crystal; space group; theory; predicted least direct gap [eV]
NaGaH4; Pnma; ML-DFT-r2SCAN; 5.61
TeO₃ (tellurium trioxide); Pbcn, No. 60; ML-DFT-HSE06; 2.97
Mg₂Ga₂H₅Br₅; P-1, No. 2; ML-r2SCAN+rVV10; 4.29
K₂CuMnCl₆; I4/mmm, No. 139; ML-DFT-HSE06; 1.44
BaSrCr₄O₁₀; Pmmn, No. 59; ML-r2SCAN+U; 0.72
Ba₅Co₅O₁₄; P-3m1, No. 164; ML-DFT-r2SCAN; 0.61
C₈H₈EuNO₉; P-1, No. 2; ML-r2SCAN+rVV10; 0.58
KRhOsO₆; P312, No. 149; ML-DFT-r2SCAN; 0.54
Ca₂FeBiO₅; Pnma, No. 62; ML-DFT-HSE06; 3.22
HfSnO₄; I4₁/amd, No. 141; ML-DFT-HSE06; 4.46
NaCa₄GaAs₄; Cm, No. 8; ML-DFT-HSE06; 1.08
Ba₃Sc₂O₅S; P4/mmm, No. 123; ML-DFT-r2SCAN; 3.25
YAgSe₂; Fmmm, No. 69; ML-DFT-r2SCAN; 1.55
BaMnF₆; Pmn2₁, No. 31; ML-DFT-r2SCAN; 3.32
KCrP₂Se₆; C2, No. 5; ML-r2SCAN+rVV10; 1.56
CsNaCl₂; P4/nmm, No. 129; ML-r2SCAN0; 7.71
BiSb3Cl2F16; Cmcm; ML-DFT-HSE06; 4.94
MnVO₅; C2/c, No. 15; ML-DFT-HSE06; 2.25
CsRuSeO6; Imma; ML-DFT-HSE06; 1.90
AlF3; Fd-3m; ML-DFT-HSE06; 9.52
NaBiPd₂F₈; I422, No. 97; ML-DFT-HSE06; 3.27
LiSrZrVO₆; F-43m, No. 216; ML-DFT-r2SCAN; 1.64
Ba₃₅PdO₃₆; Amm2, No. 38; ML-DFT-HSE06; 2.83
CaHfNb2O8; C2/c; ML-DFT-HSE06; 5.31